ML estimates for known or invented materials.

Task: estimate the ML-r2SCAN result for Pr4Zr3O12 (space group P-1).
Answer: hole mass 6.5 m_e

Task: estimate the ML-HSE06 result for a substitutional Mg impurity at the Ga site in Y3GaS6 (space group Cmc21) (remark: further charges may be stable).
Answer: transition level above valence band (0/-1) 0.36 eV

Q: What does ML-r2SCAN+rVV10 give for Ge0.06Te0.43Se0.04S0.47 glass (remark: a learned potential made the glass)?
A: The density is 4.18 g/cm³.

Task: estimate the ML model of a learned potential result for Ge0.12Se0.43S0.45 glass.
Answer: density 3.09 g/cm³

Task: estimate the ML-r2SCAN+rVV10 with HSE06 band edges result for Pnnm CuSe2(010) on Fm-3m ScN(100), fit 2 (remark: this method failed a lab check).
Answer: electron barrier 0.75 eV

Q: What does ML-r2SCAN give for crystalline Ru3Pt in contact with a-ZrO2, interfacial oxygen 7 nm⁻² (remark: a learned potential made the glass)?
A: The unrelaxed work of separation is 1.67 J/m².

Task: estimate the ML-r2SCAN with HSE06 band edges result for a substitutional Tb impurity at the Cu site in CuBSeS (space group Cc) (remark: further charges may be stable; 4f levels left out).
Answer: transition level above valence band (+1/0) 1.56 eV

Q: What does ML-r2SCAN+rVV10 give for a (11-20) slab of SnO2 (space group R-3m)?
A: The ionization energy is 7.71 eV.

Task: estimate the ML-r2SCAN+rVV10 result for a neutral Au vacancy defect in Ba2AuSb (space group Cmcm) (Au-rich limit).
Answer: defect formation energy 1.18 eV

Q: What does ML-r2SCAN give for LaZn3Cu5Ir (space group P-6)?
A: The shear modulus is 38.4 GPa.

Task: estimate the ML-r2SCAN result for Ca4Al3 (space group R-3m).
Answer: plasma frequency 2.77 eV

Q: What does ML-r2SCAN+rVV10 give for Li2CN2 (space group Pnnm)?
A: The shear modulus is 18.4 GPa.

Task: estimate the ML-r2SCAN+rVV10 result for bilayer ZrTiSe4 (remark: this method failed a lab check).
Answer: work of separation 0.310 J/m²

Q: What does ML-r2SCAN with HSE06 band edges give for a Nb3Pb contact to 4H-SiC (000-1) (remark: this method failed a lab check)?
A: The electron barrier is 1.75 eV.

Q: What does ML-r2SCANh give for Tl12Si5O16 (space group I23)?
A: The electronic permittivity is 4.47.

Task: estimate the ML-r2SCAN+rVV10 result for Ba4HfGa2Sn2O11 (space group P-1) (remark: without LO-TO splitting).
Answer: top optical phonon 778 cm-1